Crystal & Space group & Case & Functional & Wigner coherence term as a percentage of total κ$_L$ \\
\hline
FeOCl (ferric oxychloride) & Pmn2$_1$ & T/K = 300 & ML-r2SCAN+U & 2.5 \\
HoRb$_3$Si$_2$O$_7$ & #193 & at 300 K & ML-r²SCAN & 18.9 \\